crystal, theory, remark, interfacial work of separation [J m⁻²]
Pt (111)/molybdenum disilicide-structured WSi2 (001) stack, ML-r²SCAN+rVV10, this method failed a lab check, 4.8
Be (0001)/Si-terminated caesium chloride-structured RuSi (111) stack, ML-r²SCAN+rVV10, this method failed a lab check, 2.7
Os (0001)/matlockite-structured LaOBr (001) stack, ML-r²SCAN+rVV10, this method failed a lab check, 0.5
Ca(111) on In2O3(11−20) (corundum structure), ML-r²SCAN+rVV10, this method failed a lab check, 3.1
CoAl (110)/monazite-structured LaPO4 (001) stack, ML-r²SCAN+rVV10, this method failed a lab check, 0.8
Zn (0001)/W-terminated tungsten carbide-structured WC (0001) stack, ML-r²SCAN+rVV10, this method failed a lab check, 3.1
Zn (0001)/Nb-terminated 211 MAX-structured Nb2AlC (0001) stack, ML-r²SCAN+rVV10, this method failed a lab check, 3.5
Y (0001)/rhombohedral trifluoride-structured AlF3 (01−12) stack, ML-r²SCAN+rVV10, this method failed a lab check, 1.5
Sb (0001)/bixbyite-structured Sc2O3 (110) stack, ML-r²SCAN+rVV10, this method failed a lab check, 0.4
Ir(001) on MgGa2O4(001) (spinel structure), ML-r²SCAN+rVV10, this method failed a lab check, 1.3
Ni (111)/orthorhombic perovskite-structured LaGaO3 (010) stack, ML-r²SCAN+rVV10, this method failed a lab check, 2.3
Ir(111) on Mo2B(101) (CuAl2 structure), ML-r²SCAN+rVV10, this method failed a lab check, 5.3
Pb (111)/Hf-terminated aluminium diboride-structured HfB2 (0001) stack, ML-r²SCAN+rVV10, this method failed a lab check, 2.6
Cd (0001)/molybdenum disilicide-structured WSi2 (101) stack, ML-r²SCAN+rVV10, this method failed a lab check, 1.5
CuPd(110) on TaSi2(10−11) (C40 structure), ML-r²SCAN+rVV10, this method failed a lab check, 3.7
CuPd(110) on SnO2(100) (rutile structure), ML-r²SCAN+rVV10, this method failed a lab check, 1.4